A fitted model's guesses (not calculations)

Task: estimate the ML-r2SCAN result for CaCu3Al5 (space group Cmcm).
Answer: interband ε2 at 0.75 eV 53

Q: What does ML-r2SCAN give for tetragonal ZrFeRh6 (space group P4/mmm)?
A: The relative change in magnetic moment per unit volumetric strain, (dM/M)/(dV/V) is 0.58.

Task: estimate the ML-r2SCAN result for orthorhombic FePSe4 (space group C222_1).
Answer: thin-film piezo coefficient e31f (max.) 0.087 C m⁻²

Task: estimate the ML-r2SCAN+rVV10 result for monoclinic La6SiAs5 (space group C2/m).
Answer: unscreened free-carrier plasma energy ħω_p 2.53 eV